| formula | space group | case | method | ionization potential (IP) [eV] |
|---|---|---|---|---|
| (0 1 0)-oriented TiGd2O5 surface | No. 63 | from the bulk band edges | ML-DFT (r2SCAN) | 6.35 |
| RbPa(BO3)2 | C2/c | (110) surface, from the bulk band edges | ML-hybrid DFT (HSE06) | 7.37 |
| (0 1 -1)-oriented Na2TeO2 surface | No. 2 | from the bulk band edges | ML-hybrid DFT (HSE06) | 4.78 |
| CaLa4Si3Te13 | P63 | (11-20) surface, from the bulk band edges | ML-DFT (r2SCAN) | 4.85 |